# ML estimates for materials that may not exist (not calculations)

Na2Li2PuSe4 (P-6, No. 174) by ML-r²SCAN+rVV10 shifted to the HSE06 gap => refractive-index anisotropy at 589 nm 0.5
AgAcMoF6 (C2, No. 5) by ML-r²SCAN+U shifted to the HSE06 gap => refractive-index anisotropy at 589 nm 0.05
C14H9F2N3O3S (P-1, No. 2) by ML-r²SCAN+rVV10 shifted to the HSE06 gap => refractive-index anisotropy at 589 nm 0.6
Pb8PdSi6O21 (Pmc2_1, No. 26) by ML-r²SCAN+U shifted to the HSE06 gap => refractive-index anisotropy at 589 nm 0.04
SrAc2NpO6 (Pmm2) by ML-r²SCAN shifted to the HSE06 gap => refractive-index anisotropy at 589 nm 0.04
VClO6 (P21) by ML-r²SCAN+rVV10 shifted to the HSE06 gap => refractive-index anisotropy at 589 nm 0.19
Ge2C27Br2N12F18 (Pc) by ML-r²SCAN+rVV10 shifted to the HSE06 gap => refractive-index anisotropy at 589 nm 0.5
PbGe4O9 (P321, No. 150) by ML-r²SCAN shifted to the HSE06 gap => refractive-index anisotropy at 589 nm 0.024
Cs2Tc2IrCl4F10 (I4/mmm, No. 139) by ML-r²SCAN+rVV10 shifted to the HSE06 gap => refractive-index anisotropy at 589 nm 0.23
Si8H15ClN4O3 (P-1, No. 2) by ML-r²SCAN+rVV10 shifted to the HSE06 gap => refractive-index anisotropy at 589 nm 0.05
TiPt2O6 (Pnnm) by ML-r²SCAN shifted to the HSE06 gap => refractive-index anisotropy at 589 nm 0.3
NH4RbI2 (Cc, No. 9) by ML-r²SCAN+rVV10 shifted to the HSE06 gap => refractive-index anisotropy at 589 nm 0.025